Estimates, from a fitted model

Each compound, then its ML-estimated static dielectric constant
GdSbO4 (space group C2/c), 13.5
Ca6La4P6Pt2O29, 10.9
AgSb0.2Nb0.8O3, 84
K2ZnTiO4, 9.1
CaZrSiO5, 19.0
Rb2Zn2W3O12, 8.2
Cs2KSmC2O7, 8.7
CeTaTiS6 (space group Pnma), 41.4
Y2CuSnO6, 14.4
Sr3LaSb3O12 (space group R-3), 14.9
K2ZrSi6O15 (space group C2/c), 6.7
HoFeS3, 19.5
SrSn(SiO3)3, 7.3
Sr0.74Ca0.26MnO3, 40.4
SbV3Zn5O15, 10.2
Rb2LuI3Br2, 6.5